Learned estimates of DFT results for possibly hypothetical materials (not first-principles results):

Calculations on CdTe(001) with a LaIr₅ overlayer with ML-r2SCAN yield an interfacial energy of -0.40 J m⁻².